Output of a DFT surrogate for materials that may not exist

When a (103)-oriented surface of BiSbO₄ (bismuth antimonate) (I4̄) is calculated with ML-r²SCAN, the VBM depth below vacuum is 7.08 eV.
When P63/mmc Co(0001) on R-3m Al4C3(0001) is calculated with ML-r2SCAN+rVV10 with HSE06 band edges (remark: this method failed a lab check), the φ_Bn is 0.74 eV.
When Zr₅As₄ (P6₃/mcm) is calculated with ML-r²SCAN, the ω_p is 2.88 eV.
We ran ML-r²SCAN on the Nd₂Ni₇P₄(111) surface (P1̄) and found that its surface energy is 1.46 J m⁻².
When a-Bi₀.₄₃Zn₀.₃₇In₀.₂Ox is calculated with ML-r²SCAN (remark: a learned potential made the glass), the total dielectric constant (electronic + ionic) is 19.8.
When BaSrMgP₂ (Cmc2₁) is calculated with ML-r2SCAN+rVV10, the bulk modulus B is 44.8 GPa.
When amorphous Ge47As53 is calculated with ML-HSE (remark: a learned potential made the glass), the estimated band gap excluding tail states is 1.59 eV.
We ran an ML model of a learned potential on a-Ge–Sb–S (26 at.% Ge, 9 at.% Sb and 65 at.% S) and found that its ρ_mass is 2.82 g/cm³.
We ran ML-r2SCAN+rVV10 on Li3ZnCoTe3S (R3) (at 300 K) and found that its lattice thermal conductivity κ_pure of isotopically pure material is 4.6 W m⁻¹ K⁻¹.
We ran ML-r2SCAN+rVV10 on Nd/Se site exchange in Nd₃Se₄ (I4̄3d) (charge: 0) and found that its antisite pair formation energy (nearby sites) is 6.13 eV.
We ran ML-HSE06 + SOC on the junction between InAs and InₓAl₁₋ₓSb (x = 0.8125) (substrate: GaAs₀.₈₇₅P₀.₁₂₅(001)) (remark: this method failed a lab check) and found that its hole barrier from InAs into In₀.₈₁₂₅Al₀.₁₈₇₅Sb is -0.95 eV.
We ran ML-r2SCAN with HSE06 band edges on ScNi2 on InP(001) (remark: this method failed a lab check) and found that its φ_Bn is 0.15 eV.